Machine-learning estimates, not calculations

| crystal | functional | remark | work of interfacial separation [J/m^2] |
|---|---|---|---|
| Pm-3m LaSn3(110) on P63/mmc PtSb(10-11) | ML-estimated r²SCAN+rVV10 | - | 2.1 |
| yttrium disilicide (11-20) [P6/mmm] on copper aluminum diselenide (101) [I-42d] | ML-estimated r²SCAN+rVV10 | this method failed a lab check: work of separation | 0.9 |
| copper antimony disulfide (001) [Pnma] on tin monoxide (001) [P4/nmm] | ML-estimated r²SCAN+rVV10 | - | 0.4 |
| tungsten disilicide (001) [I4/mmm] on chromium monoboride (111) [Cmcm] | ML-estimated r²SCAN+rVV10 | - | 3.6 |
| silica(01-11) [P3221] on sodium selenide (110) [Fm-3m] | ML-estimated r²SCAN+rVV10 | - | 1.7 |
| cobalt aluminide (110) [Pm-3m] on strontium nitride iodide (10-14) [R-3m] | ML-estimated r²SCAN+rVV10 | this method failed a lab check: work of separation | 0.7 |
| Pmmn Cu3Ge(001) on P4/mmm CoPt(001) | ML-estimated r²SCAN+rVV10 | - | 3.7 |
| barium magnesium fluoride (010) [Cmc21] on beryllium selenide (110) [F-43m] | ML-estimated r²SCAN+rVV10 | - | 0.4 |
| Nb2B3(010) [Cmcm] on magnesium orthosilicate (100) [Pnma] | ML-estimated r²SCAN+rVV10 | this method failed a lab check: work of separation | 1.4 |
| chromium(110) [Im-3m] on indium monotelluride (111) [Fm-3m] | ML-estimated r²SCAN+rVV10 | - | 2 |
| thorium mononitride (100) [Fm-3m] on ruthenium ditelluride (110) [Pa-3] | ML-estimated r²SCAN+rVV10 | this method failed a lab check: work of separation | 1.9 |
| tantalum nitride (10-10) [P-6m2] on indium nitride (10-10) [P63mc] | ML-estimated r²SCAN+rVV10 | this method failed a lab check: work of separation | 1.5 |